{"compound": "TiV2B4", "space_group": "Pmn21", "method": "ML-r²SCAN", "plasma frequency [eV]": 3.0}
{"compound": "LaCoSn", "space_group": "#62", "method": "ML-r²SCAN", "plasma frequency [eV]": 1.3}
{"compound": "Pt₈S", "space_group": "#139", "method": "ML-r²SCAN", "plasma frequency [eV]": 5.0}
{"compound": "Mg9In6Ge4Au2", "space_group": "Cmcm", "method": "ML-r²SCAN", "plasma frequency [eV]": 3.7}